Surrogate-model predictions

{"compound": "Mo(110)/ZrRh3(110)", "method": "estimated r²SCAN+rVV10", "work of separation [J/m²]": 5}
{"compound": "Fd-3m Pd13Te3(100) on P4/nmm BaHBr(001)", "method": "estimated r²SCAN+rVV10", "remark": "this method failed a lab check: work of separation", "work of separation [J/m²]": 0.7}